| compound | space group | theory | specific heat at constant volume at 298 K [J g⁻¹ K⁻¹] |
|---|---|---|---|
| Ca7Bi2S10 | P42/ncm | ML-r2SCAN+rVV10 | 0.431 |
| IrTe6Cl3 | R-3c | ML-r2SCAN+rVV10 | 0.226 |
| AgZn₂(BO₃)Cl₂ | No. 155 | ML-r2SCAN | 0.472 |
| LaZn2SiN | Cmcm | ML-r2SCAN | 0.360 |
| Zr₄Ti₃Si₃Au₃ | No. 121 | ML-r2SCAN | 0.251 |
| Cu₅Zn₃ | No. 193 | ML-r2SCAN | 0.370 |
| Mg₂Al₂Se₄O | No. 1 | ML-r2SCAN+rVV10 | 0.452 |
| Li₃AsO₄ | No. 15 | ML-r2SCAN | 0.879 |
| Cr₂C | No. 164 | ML-r2SCAN | 0.501 |
| K₂Sr₃C₃O₁₀ | No. 12 | ML-r2SCAN | 0.589 |
| Gd7CdCo23Ni4 | P4mm | ML-r2SCAN | 0.289 |
| BaMn2P2S8 | I41/acd | ML-r2SCAN+U | 0.503 |
| Zr(AsO₄)F | No. 12 | ML-r2SCAN | 0.516 |
| Zr16H12MnN8 | C2/c | ML-r2SCAN+rVV10 | 0.375 |
| Cs₂NiF₄ | No. 139 | ML-r2SCAN+U | 0.400 |
| Sc₃YFe₄O₁₂ | No. 6 | ML-r2SCAN+U | 0.606 |